Estimates, from a fitted model

Columns: ML-estimated elastic stiffness constant C44 [GPa]; ML-estimated Debye temperature [K]; ML-estimated Young's modulus [GPa]; ML-estimated highest zone-centre phonon frequency [wavenumbers]; ML-estimated heat of formation [eV/atom]
Ti3Sn: 38.6, 297, 120, 283, -0.38
PrTl3Cl6: 9.9, 143, 25, 213, -1.71
MoNbAs: 107, 393, 260, 308, -0.50
PrZrTi: 19.1, 207, 58, 216, -0.05
Sr(BrO3)2: 17.0, 257, 42, 827, -0.82
Ir0.975Ge0.025: 244, 401, 502, 203, 0.01
Pm-3m Ni54Fe23Zn23: 109, 373, 160, 273, -0.17
CsCaF2.4Br0.6: 19.3, 267, 53, 372, -3.46
Mo3Sn7: 53, 267, 130, 238, -0.04
MgBrF: 16.8, 312, 59, 461, -2.82
Ca4Cd6Sn5: 29.7, 226, 64, 181, -0.42
Zr1.98Ca0.02Ni: 26.8, 221, 68, 214, -0.37
CrRh: 147, 445, 290, 232, -0.10
CsCuF3: 16.7, 228, 44, 518, -2.37
Ti3Te3Se: 43.4, 243, 90, 281, -0.97
K3FeCl6: 7.5, 203, 21, 299, -1.81
VGaO4: 50, 514, 140, 990, -2.29
Dy2Ru2O7 (#227): 93, 469, 220, 697, -2.50
Yb5Ga3: 31.4, 181, 52, 166, -0.50
La4V7Al: 20.5, 212, 63, 322, -0.02
TiAg0.46Pd0.54: 62, 290, 120, 275, -0.30
Rb2SCl6: 9.3, 177, 21, 384, -1.18
CoNiGe: 63, 374, 170, 300, -0.24
PdCl: 12.7, 171, 31, 324, -0.47
CsYF4 (#88): 16.5, 248, 46, 434, -3.97
Cd2Ge: 26.4, 231, 66, 144, 0.01
Cu7Ge: 66, 339, 140, 239, -0.03
SrNaF3: 25.7, 391, 73, 375, -3.70
PrSn: 26.3, 234, 90, 148, -0.89
YTb: 23.7, 190, 57, 131, -0.07
CaAl12: 33.9, 431, 90, 345, -0.11
OP2: 11.9, 314, 35, 814, -0.86